Task: estimate the ML-r2SCAN result for an AlIn/SiO₂ gate stack (remark: a learned potential made the glass).
Answer: unrelaxed work of separation 0.3 J/m²

Task: estimate the ML-r2SCAN result for a BePd/SiO₂ gate stack (remark: a learned potential made the glass).
Answer: unrelaxed work of separation 0.9 J/m²

Task: estimate the ML-r2SCAN result for a CuSi/SiO₂ gate stack (remark: a learned potential made the glass).
Answer: unrelaxed work of separation 0.4 J/m²

Task: estimate the ML-r2SCAN result for a crystalline Nb₃MoN₄/SiO₂ gate stack (remark: a learned potential made the glass).
Answer: unrelaxed work of separation 0.9 J/m²

Task: estimate the ML-r2SCAN result for an AuBa/ZrO₂ gate stack (remark: a learned potential made the glass).
Answer: unrelaxed work of separation 2.1 J/m²

Task: estimate the ML-r2SCAN result for AlTa on amorphous HfO2 with 4.5 O/nm² between them (remark: a learned potential made the glass).
Answer: unrelaxed work of separation 3.0 J/m²

Q: What does ML-r2SCAN give for Pd3Ti on amorphous Al2O3 (remark: a learned potential made the glass)?
A: The unrelaxed work of separation is 1.5 J/m².

Q: What does ML-r2SCAN give for crystalline Ta3Ir on amorphous Al2O3 with 7 O/nm² between them (remark: a learned potential made the glass)?
A: The unrelaxed work of separation is 2.2 J/m².

Q: What does ML-r2SCAN give for a crystalline AgHf/HfO₂ gate stack, interfacial oxygen 2 nm⁻² (remark: a learned potential made the glass)?
A: The unrelaxed work of separation is 3.5 J/m².

Task: estimate the ML-r2SCAN result for a Ta₃Cd/HfO₂ gate stack, interfacial oxygen 4.5 nm⁻² (remark: a learned potential made the glass).
Answer: unrelaxed work of separation 2.9 J/m²

Task: estimate the ML-r2SCAN result for a Ba₃Tl/ZrO₂ gate stack (remark: a learned potential made the glass).
Answer: unrelaxed work of separation 2.7 J/m²

Task: estimate the ML-r2SCAN result for AgLa on amorphous Al2O3 (remark: a learned potential made the glass).
Answer: unrelaxed work of separation 2.7 J/m²

Task: estimate the ML-r2SCAN result for crystalline Ni3Ir on amorphous HfO2 with 2 O/nm² between them (remark: a learned potential made the glass).
Answer: unrelaxed work of separation 1.9 J/m²

Task: estimate the ML-r2SCAN result for a Mn₃Ti/Al₂O₃ gate stack (remark: a learned potential made the glass).
Answer: unrelaxed work of separation 3.0 J/m²

Q: What does ML-r2SCAN give for a La₃Zr/ZrO₂ gate stack (remark: a learned potential made the glass)?
A: The unrelaxed work of separation is 3.8 J/m².

Q: What does ML-r2SCAN give for an Y₃Os/ZrO₂ gate stack (remark: a learned potential made the glass)?
A: The unrelaxed work of separation is 4.0 J/m².

Q: What does ML-r2SCAN give for crystalline HfIrN2 on amorphous Al2O3 (remark: a learned potential made the glass)?
A: The unrelaxed work of separation is 1.4 J/m².

Q: What does ML-r2SCAN give for Pd3Sb on amorphous ZrO2 (remark: a learned potential made the glass)?
A: The unrelaxed work of separation is 0.5 J/m².

Q: What does ML-r2SCAN give for a crystalline MoBiC₂/ZrO₂ gate stack (remark: a learned potential made the glass)?
A: The unrelaxed work of separation is 0.9 J/m².

Task: estimate the ML-r2SCAN result for Ba3Pt on amorphous ZrO2 with 7 O/nm² between them (remark: a learned potential made the glass).
Answer: unrelaxed work of separation 2.9 J/m²

Q: What does ML-r2SCAN give for a Ni₃La/HfO₂ gate stack (remark: a learned potential made the glass)?
A: The unrelaxed work of separation is 2.5 J/m².

Task: estimate the ML-r2SCAN result for a TlTi/SiO₂ gate stack (remark: a learned potential made the glass).
Answer: unrelaxed work of separation 0.3 J/m²

Q: What does ML-r2SCAN give for a Sn₃Pb/Al₂O₃ gate stack (remark: a learned potential made the glass)?
A: The unrelaxed work of separation is 0.3 J/m².

Q: What does ML-r2SCAN give for a Cr₃Ru/SiO₂ gate stack (remark: a learned potential made the glass)?
A: The unrelaxed work of separation is 1.5 J/m².

Task: estimate the ML-r2SCAN result for BaY on amorphous HfO2 (remark: a learned potential made the glass).
Answer: unrelaxed work of separation 2.7 J/m²

Q: What does ML-r2SCAN give for a crystalline WZrC₂/Al₂O₃ gate stack (remark: a learned potential made the glass)?
A: The unrelaxed work of separation is 1.4 J/m².

Task: estimate the ML-r2SCAN result for a Pt₃Ca/ZrO₂ gate stack, interfacial oxygen 2 nm⁻² (remark: a learned potential made the glass).
Answer: unrelaxed work of separation 2.9 J/m²

Task: estimate the ML-r2SCAN result for a NbSn/HfO₂ gate stack (remark: a learned potential made the glass).
Answer: unrelaxed work of separation 0.6 J/m²

Task: estimate the ML-r2SCAN result for a Ti₃Ag/HfO₂ gate stack (remark: a learned potential made the glass).
Answer: unrelaxed work of separation 3.2 J/m²

Q: What does ML-r2SCAN give for a crystalline Ba₃AlN₄/Al₂O₃ gate stack (remark: a learned potential made the glass)?
A: The unrelaxed work of separation is 2.1 J/m².

Q: What does ML-r2SCAN give for crystalline Nb3IrN4 on amorphous Al2O3 (remark: a learned potential made the glass)?
A: The unrelaxed work of separation is 1.3 J/m².

Task: estimate the ML-r2SCAN result for a crystalline TiAgC₂/HfO₂ gate stack (remark: a learned potential made the glass).
Answer: unrelaxed work of separation 1.8 J/m²